Machine-learning estimates, not calculations

With ML-predicted r2SCAN+rVV10, we obtain for α-MoGe2 (100) on tetragonal Th2N2Te (101) (remark: this method failed a lab check: work of separation) a work of separation of 1.23 J/m².
Calculations on La (111) bonded to VN (110) with ML-predicted r2SCAN+rVV10 (remark: this method has passed no lab check, and failed one on pairs that react) yield a work of separation of 3.21 J/m².
Calculations on rhombohedral Ba3As2O8 (01-15) on cubic SrTiO3 (100) with ML-predicted r2SCAN+rVV10 yield a work of separation of 1.08 J/m².
With ML-predicted r2SCAN+rVV10, we obtain for tetragonal Pt3Ge (101) on cubic LaRh2 (111) a work of separation of 3.4 J/m².
Calculations on Re (0001) bonded to TiB (210) with ML-predicted r2SCAN+rVV10 (remark: this method has passed no lab check, and failed one on pairs that react) yield a work of separation of 5.64 J/m².
With ML-predicted r2SCAN+rVV10, we obtain for I4122 CdAs2(100) on P4/nmm LaSF(001) a work of separation of 0.6 J/m².
Calculations on hexagonal WS2 (0001) on hexagonal LiO (0001) with ML-predicted r2SCAN+rVV10 yield a work of separation of 0.46 J/m².
With ML-predicted r2SCAN+rVV10, we obtain for orthorhombic TiSi (110) on orthorhombic GdAlO3 (100) (remark: this method failed a lab check: work of separation) a work of separation of 1.71 J/m².
Calculations on B2 TiRe (110) on fcc Co (111) with ML-predicted r2SCAN+rVV10 yield a work of separation of 5.14 J/m².
Calculations on C49 ZrSi2 (001) on orthorhombic CuSbS2 (001) with ML-predicted r2SCAN+rVV10 (remark: this method failed a lab check: work of separation) yield a work of separation of 1.41 J/m².
With ML-predicted r2SCAN+rVV10, we obtain for Li (110) bonded to BaWO4 (101) (remark: this method failed a lab check: a work of adhesion's change between two substrates) a work of separation of 0.72 J/m².
Calculations on Pm-3m LaMg(100) on P63/mmc Tm(0001) with ML-predicted r2SCAN+rVV10 yield a work of separation of 1.9 J/m².